Within ML-r²SCAN, the (Co_In + In_Co) defect complex in YCoIn [Pnma] (charge: 0) is found to have an energy required to interchange two atoms on nearby lattice sites of 1.0 eV.
The (Cs_Ge + Ge_Cs) defect complex in Cs₂GeSe₃ [C2/m] (charge: 0) was studied in ML-r²SCAN, where its energy required to interchange two atoms on nearby lattice sites equals 3.0 eV.
The (Ge_Ir + Ir_Ge) defect complex in Ir₂Ge₉ [P2₁/c] (charge: 0) was studied in ML-r²SCAN, where its energy required to interchange two atoms on nearby lattice sites equals 2.4 eV.
Within ML-r²SCAN, Pa and Ba on each other's sites in Ba4Pa2O9 [P63/m] (charge: 0) is found to have an energy required to interchange two atoms on nearby lattice sites of 2.7 eV.
Within ML-r²SCAN, Ge and Mg on each other's sites in MgGeP2 [I-42d] (charge: 0) is found to have an energy required to interchange two atoms on nearby lattice sites of 1.5 eV.
Within ML-r²SCAN+rVV10, Cr and Co on each other's sites in Be4CrCoGeTe8 [P-1] (charge: 0) is found to have an energy required to interchange two atoms on nearby lattice sites of 0.1 eV.
Within ML-r²SCAN, Zn and Ca on each other's sites in Ca13Zn14 [C2/m] (charge: 0) is found to have an energy required to interchange two atoms on nearby lattice sites of 1.2 eV.
Pd and Zr on each other's sites in Zr3Pd2 [I4/mmm] (charge: 0) was studied in ML-r²SCAN, where its energy required to interchange two atoms on nearby lattice sites equals 1.4 eV.
Within ML-r²SCAN, the (Ti_B + B_Ti) defect complex in Ti₄BTe₂ [I4/m] (charge: 0) is found to have an energy required to interchange two atoms on nearby lattice sites of 3.8 eV.
Within ML-r²SCAN, La and Ni on each other's sites in La2YNi [Pnma] (charge: 0) is found to have an energy required to interchange two atoms on nearby lattice sites of 2.7 eV.
Within ML-r²SCAN, the (Ga_Zn + Zn_Ga) defect complex in AuZn₂Ga₈ [R3m] (charge: 0) is found to have an energy required to interchange two atoms on nearby lattice sites of -0.1 eV.
The (Pt_O + O_Pt) defect complex in PtO₂ [P4₂/mnm] (charge: 0) was studied in ML-r²SCAN, where its energy required to interchange two atoms on nearby lattice sites equals 7.9 eV.
The (Zr_Bi + Bi_Zr) defect complex in HfZrBiAs [P-3m1] (charge: 0) was studied in ML-r²SCAN+rVV10, where its energy required to interchange two atoms on nearby lattice sites equals 4.1 eV.
The (Sb_Mg + Mg_Sb) defect complex in Mg₅Ga₂SbN₇ [P-1] (charge: 0) was studied in ML-r²SCAN, where its energy required to interchange two atoms on nearby lattice sites equals 2.7 eV.
The (Al_Ta + Ta_Al) defect complex in Ta₂AlB [P6₃/mmc] (charge: 0) was studied in ML-r²SCAN, where its energy required to interchange two atoms on nearby lattice sites equals 2.8 eV.
Within ML-r²SCAN, the (Au_Zn + Zn_Au) defect complex in Zn₃Au [Pnma] (charge: 0) is found to have an energy required to interchange two atoms on nearby lattice sites of 0.2 eV.
Cd and S on each other's sites in CdAl2S4 [I-4] (charge: 0) was studied in ML-r²SCAN+rVV10, where its energy required to interchange two atoms on nearby lattice sites equals 5.7 eV.
The (Ga_Ni + Ni_Ga) defect complex in Ca₂NiGa₃ [P6/mmm] (charge: 0) was studied in ML-r²SCAN, where its energy required to interchange two atoms on nearby lattice sites equals 0.6 eV.
Within ML-r²SCAN+rVV10, the (Ba_As + As_Ba) defect complex in BaScHfAsSe₃ [Pnma] (charge: 0) is found to have an energy required to interchange two atoms on nearby lattice sites of 5.2 eV.
Within ML-r²SCAN, the (Au_In + In_Au) defect complex in Y₃Au₇In₄ [C2/m] (charge: 0) is found to have an energy required to interchange two atoms on nearby lattice sites of 0.2 eV.
Cd and Hg on each other's sites in HgCd5O6 [C2/m] (charge: 0) was studied in ML-r²SCAN, where its energy required to interchange two atoms on nearby lattice sites equals 0.0 eV.
Within ML-r²SCAN, the (Fe_Co + Co_Fe) defect complex in Fe₃Co₅ [Imm2] (charge: 0) is found to have an energy required to interchange two atoms on nearby lattice sites of 0.1 eV.
Within ML-r²SCAN+rVV10, Ag and Cd on each other's sites in AgCd4P11 [F-43m] (charge: 0) is found to have an energy required to interchange two atoms on nearby lattice sites of 0.2 eV.
Within ML-r²SCAN, the (Si_Cu + Cu_Si) defect complex in TbCuSi [P6₃/mmc] (charge: 0) is found to have an energy required to interchange two atoms on nearby lattice sites of 1.1 eV.
Within ML-r²SCAN, the (Ni_Si + Si_Ni) defect complex in CaNi₂Si [P6₃/mmc] (charge: 0) is found to have an energy required to interchange two atoms on nearby lattice sites of 1.6 eV.
The (Ag_Hf + Hf_Ag) defect complex in Sc₄HfAg₃ [P4/mmm] (charge: 0) was studied in ML-r²SCAN, where its energy required to interchange two atoms on nearby lattice sites equals 0.4 eV.
Within ML-r²SCAN, the (Cr_Zn + Zn_Cr) defect complex in ZnCr₂Se₄ [C2/m] (charge: 0) is found to have an energy required to interchange two atoms on nearby lattice sites of 0.4 eV.
Within ML-r²SCAN, the (H_C + C_H) defect complex in C₅H₁₃N₃O₃ [P-1] (charge: 0) is found to have an energy required to interchange two atoms on nearby lattice sites of 0.8 eV.
Within ML-r²SCAN, Cu and In on each other's sites in Zr2CuIn4 [P6/mmm] (charge: 0) is found to have an energy required to interchange two atoms on nearby lattice sites of 0.9 eV.
Within ML-r²SCAN, Ge and Si on each other's sites in GeSiSb [R-3m] (charge: 0) is found to have an energy required to interchange two atoms on nearby lattice sites of 0.0 eV.
Within ML-r²SCAN, Mn and Ra on each other's sites in Ra3MgMnIn7 [I4/mmm] (charge: 0) is found to have an energy required to interchange two atoms on nearby lattice sites of 2.1 eV.
One vanadium and one titanium atom with their lattice sites swapped in ZrTiVO₆ [Pna2₁] (charge: 0) was studied in ML-r²SCAN+U, where its energy required to interchange two atoms on nearby lattice sites equals -0.1 eV.